Crystal, Space group, Method, ΔEf [eV/atom]
Gd₂EuS₄, "I4̄2d, tetragonal", ML-DFT-r2SCAN, -2.4
Zn5Si3Ag10Ge2Te20, P4mm, ML-r2SCAN+rVV10, -0.2
CdCsAsCl₆, "P312, trigonal", ML-r2SCAN+rVV10, -1.4
ordered Nb₂In₀.₅Al₀.₅C, "P6̄m2, hexagonal", ML-DFT-r2SCAN, -0.5
Ca6Mg18Ti3Ag4Mo, Fm-3m, ML-DFT-r2SCAN, 0.0
GaSc, "P4/nmm, tetragonal", ML-optB86b-vdW, -0.6
Ba6Mg6NiSn4Pt, P63/mmc, ML-DFT-r2SCAN, -0.5
Pd₃Mg₂Sr, "P4/mmm, tetragonal", ML-DFT-r2SCAN, -0.6